# Approximate values from a learned model for known or invented materials (not calculations)

MoVZr [P3m1] by ML-DFT (r2SCAN) → shear modulus 42 GPa
MoNb15P16 [Cmm2] by ML-DFT (r2SCAN) → shear modulus 115 GPa
SnNi8La3 [R3m] by ML-DFT (LDA) → shear modulus 35 GPa
CdAl2O4 [Fd-3m] by ML-DFT (r2SCAN) → shear modulus 69 GPa
Co8SrBa7Si8 [I-4] by ML-r²SCAN+rVV10 → shear modulus 24 GPa
FeAl2Sr9Sb3O21 [Cmcm] by ML-r²SCAN+U → shear modulus 86 GPa
Al3Mg4Ba [P4/mmm] by ML-r²SCAN+rVV10 → shear modulus 30 GPa
Ta3ZrN4 [Pm-3m] by ML-r²SCAN+rVV10 → shear modulus 135 GPa
V2Ti3Si3 [P6_3/mcm] by ML-DFT (PBEsol) → shear modulus 102 GPa
Ir8TiSr3 [R3m] by ML-DFT (r2SCAN) → shear modulus 62 GPa
Cr2Ho5O12 [C2] by ML-r²SCAN+U → shear modulus 79 GPa
Mn4Co5W [P4/mmm] by ML-DFT (r2SCAN) → shear modulus 111 GPa
ScAl3In3P3S18 [I-4] by ML-DFT (r2SCAN) → shear modulus 13 GPa
Lu4Al6S5O19 [P21/c] by ML-DFT (r2SCAN) → shear modulus 61 GPa
GaIn2TlTe4 [I222] by ML-r²SCAN+rVV10 → shear modulus 13 GPa
PW2AlSe3 [P2_1/m] by ML-r²SCAN+rVV10 → shear modulus 39 GPa